ML estimates for materials that may not exist (not calculations).

When monoclinic hafnium palladium fluoride (HfPd₂F₈) (C2/m, no. 12) is calculated with ML-HSE06, the optical permittivity ε_opt is 2.73.
When rhombohedral ordered KAgTe₀.₅S₀.₅ (R3, no. 146) is calculated with ML-r2SCAN, the ε∞ (r2SCAN) is 5.32.
We ran ML-HSE06 on monoclinic In₄P₆N₁₂O (Cm, no. 8) and found that its optical permittivity ε_opt is 5.07.
We ran ML-r2SCAN and r2SCAN+rVV10 on tetragonal ordered Mg₀.₅Cd₀.₂₅Zn₀.₂₅Se (I4̄2m, no. 121) and found that its optical permittivity ε_opt is 5.20.
We ran ML-r2SCAN on rhombohedral BaSiN₂ (R3, no. 146) and found that its ε∞ (r2SCAN) is 5.09.
We ran ML-r2SCAN on monoclinic intermetallic FeGa₂Al (P2₁/c, no. 14) and found that its optical permittivity ε_opt is 23.6.
When Cs2K2ZnSb2 (R-3m) is calculated with ML-r2SCAN, the optical permittivity ε_opt is 4.81.
We ran ML-r2SCAN and HSE06 on rhombohedral ordered TiZn₀.₅Cd₀.₅WO₆ (R3m, no. 160) and found that its optical permittivity ε_opt is 5.21.
When tetragonal strontium titanium vanadium oxide (Sr₃TiVO₇) (I4mm, no. 107) is calculated with ML-HSE06, the optical permittivity ε_opt is 4.61.
When tetragonal strontium zinc oxide (Sr₄ZnO₅) (I4, no. 79) is calculated with ML-HSE06, the optical permittivity ε_opt is 3.54.
We ran ML-r2SCAN on cubic iron oxide (Fe₂O) (Pn3̄m, no. 224) and found that its ε∞ (r2SCAN) is 9.3.
We ran ML-r2SCAN and HSE06 on tetragonal magnesium tantalum oxide (Mg₂TaO₄) (I4₁/amd, no. 141) and found that its optical permittivity ε_opt is 3.83.
When SrPbBr4 (P2/m) is calculated with ML-r2SCAN, the ε∞ (r2SCAN) is 3.60.
When hexagonal strontium cobalt niobium oxide (SrCoNbO₅) (P6₁22, no. 178) is calculated with ML-r2SCAN+U, the optical permittivity ε_opt is 4.89.
When orthorhombic Cu₂ZnSiTe₄ (Pmn2₁, no. 31) is calculated with ML-r2SCAN, the ε∞ (r2SCAN) is 10.5.
When Ra2MgPuO6 (I4/m) is calculated with ML-HSE06, the optical permittivity ε_opt is 4.30.
We ran ML-HSE06 on triclinic BeSe₂O₅ (P1̄, no. 2) and found that its optical permittivity ε_opt is 3.21.
When triclinic BaNd₂(TeO₃)₄ (P1̄, no. 2) is calculated with ML-HSE06, on the structure from r2SCANh, the high-frequency dielectric constant (HSE06) is 3.64.
When triclinic ordered OsSb₀.₅P₃.₅ (P1, no. 1) is calculated with ML-HSE06, the optical permittivity ε_opt is 15.4.
We ran ML-r2SCAN and PBEsol+U on orthorhombic strontium zinc hafnium sulfide (Sr₂ZnHfS₅) (Cmc2₁, no. 36) and found that its optical permittivity ε_opt is 6.33.
When orthorhombic Cd(IO₃)In (P2₁2₁2₁, no. 19) is calculated with ML-HSE06, the optical permittivity ε_opt is 4.57.
When Ba3Cu4Sn7Te9C3S16 (P21/m) is calculated with ML-r2SCAN, the ε∞ (r2SCAN) is 10.0.
We ran ML-r2SCAN on Mg2CdSeS2 (P3m1) and found that its ε∞ (r2SCAN) is 4.52.
When monoclinic Li₉Gd₃MgZn₃S₁₃ (C2, no. 5) is calculated with ML-r2SCAN and r2SCAN+rVV10, the optical permittivity ε_opt is 4.97.